Estimates from a network trained on simulations.

ML-r²SCAN+rVV10 gives tetragonal LaYGeSe [I4/mcm, tetragonal] an estimated band gap Eg of 0.00 eV.